A fitted model's guesses (not first-principles results).

Compound	Space group	Case	Theory	Remark	Result
R-3m cadmium chloride (0001) deposited on F-43m aluminum antimonide (100), coincidence cell 2	-	-	ML-r2SCAN+rVV10 with HSE06 band edges	-	VBM of CdCl2 relative to AlSb -4.0 eV
Ba2Sr3Te4S	Ibam	-	ML-r2SCAN and r2SCAN+rVV10	-	optical permittivity ε_opt 5.2
Ba3Ca2Y5Si20N35	P-1	-	ML-HSE06+D3	-	estimated band gap 4.4 eV
RbCuBrCl	Cmcm	-	ML-HSE06 hybrid DFT	-	estimated band gap 3.3 eV
Sc2CoRh	P4/mmm	-	ML-r2SCAN meta-GGA	-	ω_p 3.8 eV
WNi5Sn2	C2	-	ML-r2SCAN meta-GGA	-	ΔH_f 0.0 eV per atom
ScAgIr6	P4/mmm	-	ML-r2SCAN meta-GGA	-	estimated band gap 0.0 eV
MgS0.25Se0.625Te0.125/AlAs1−xSbx (x = 0.375) heterojunction (substrate: InP(001))	-	-	ML-HSE06 with spin–orbit coupling	this method failed a lab check	VBM of MgS0.25Se0.625Te0.125 relative to AlAs0.625Sb0.375 -1.6 eV
GaAlO4	P21/c	-	ML-r2SCAN meta-GGA	-	ΔH_f -2.1 eV per atom
Ge2WO5	Cc	-	ML-r2SCAN meta-GGA	-	K_0 30 GPa
CsRbS	Pnma	-	ML-HSE06 hybrid DFT	-	estimated band gap 3.3 eV
CuZn(110)/orthorhombic perovskite-structured lanthanum gallate (120) interface	-	-	ML-r2SCAN+rVV10	this method failed a lab check	reversible work per unit area to separate the interface into two free surfaces 1.0 J/m²
La7CrGa16	P6/mmm	-	ML-r2SCAN meta-GGA	-	ΔH_f -0.7 eV per atom
C3H5LiO4	P21/c	neutral C vacancy, C-rich	ML-r2SCAN meta-GGA	-	energy of formation 1.4 eV
(10-17)-oriented MnSnO3 surface	R-3	-	ML-r2SCAN meta-GGA	-	surface energy γ 1.0 J/m²
MnCr3Se8	P4/mnc	-	ML-r2SCAN+rVV10	-	K_0 46 GPa
amorphous silicon yttrium tantalum oxynitride (Si0.58Y0.35Ta0.07O1.544N0.211)	-	-	an ML model of a learned potential	-	volumetric mass density 3.9 g/cm^3
SbPO4	Pnma	at T = 300 K	ML-r2SCAN+rVV10	-	isotopically pure lattice thermal conductivity 2.3 W/m-K
scheelite-type LiErF4	-	-	ML-r2SCAN0	-	low-frequency dielectric constant 7
amorphous Sn73In14Ga13 oxide	-	-	ML-r2SCAN+rVV10	a learned potential made the glass	volumetric mass density 6.5 g/cm^3
(11-22)-oriented TbPdCu4 surface	P-6m2	-	an ML model of the study of adsorption in HSE06+D4 (starting from r2SCAN's structures)	-	E_ads of H2O (HSE06+D4) -1.0 eV
KAlO2	Fd-3m	-	ML-r2SCAN+U	-	electron band mass 0.4 m_e
La17Bi6ScS36	P1	-	ML-r2SCANh	-	estimated band gap 2.6 eV
RbBrF6	P42/mmc	-	ML-HSE06 hybrid DFT	-	optical permittivity ε_opt 2.3
Ca3Ni3(AsO4)4	P-1	-	ML-r2SCAN+U+rVV10	-	ΔH_f -2.0 eV per atom
Y6BPt4Au5	Cm	-	ML-r2SCAN meta-GGA	-	K_0 109 GPa
Cr4B3N	Cmcm	-	ML-r2SCAN meta-GGA	-	ΔH_f -0.5 eV per atom
(012)-oriented BiTaO4 surface	P21/c	-	ML-r2SCAN meta-GGA	-	surface energy γ 0.7 J/m²
MoPt2Si3/6H-SiC(000-1) interface	-	-	ML-r2SCAN with HSE06 band edges	this method failed a lab check	Φ_Bn 1.1 eV
platinum(001)/fluorite-structured lead fluoride (110) interface	-	-	ML-r2SCAN+rVV10 with HSE06 band edges	-	Φ_Bn 3.2 eV
(100)-oriented AlAs surface	F-43m	from the bulk band edges	ML-HSE06 hybrid DFT	-	VBM depth below vacuum 5.8 eV
Zr0.6Nb0.4O2.2 on top of gallium nitride	-	-	ML-r2SCAN with hybrid band edges	a learned potential made the glass; this method failed a lab check	conduction-band offset ΔE_c (Zr0.6Nb0.4O2.2 relative to GaN) 1.0 eV